Values estimated by a neural network for possibly hypothetical materials

1. BaMg2As2(20-21) (space group P-3m1): ML-DFT-r2SCAN surface formation energy 0.64 J m-2
2. a-Pb0.67Ta0.21Ba0.12O1.315: ML-r2SCAN+rVV10 (remark: a learned potential made the glass) dens. 7.91 g/cm³